These calculated values have been blurred a little, so none is exact.

The barrier to long-range migration in three dimensions for vacancy-mediated Ga diffusion on the Ir sublattice in fcc Ir, according to approximate DFT-r2SCAN, is about 2.94 eV.
Going by approximate r2SCAN+rVV10 with HSE06 band edges, the valence-band edge of InGaAs₂ above that of InBr for P-4m2 InGaAs2(100) [zincblende (110)] on Cmcm InBr(010) should be -0.25 eV.
With approximate DFT-HSE06, the association energy for neutral defects (energy released on pairing) for Ge on Si's site next to Zn on Si's site in diamond cubic Si (Fd-3m) is -0.13 eV.
With approximate DFT-HSE06, the association energy for neutral defects (energy released on pairing) for a F dopant on an O site adjacent to interstitial H in cubic Sc₂O₃ is about 3.50 eV.
The approximate DFT-HSE06 number for the association energy for Fermi level at the host's own trapped hole's level (energy released on pairing) of a C dopant on an O site adjacent to a Fe dopant on a Ga site in monoclinic Ga₂O₃ (remark: the host may rearrange around C_O–Fe_Ga(+6); C_O–Fe_Ga(+6) may not be converged; C_O(+5) may not be converged) is 2.22 eV.
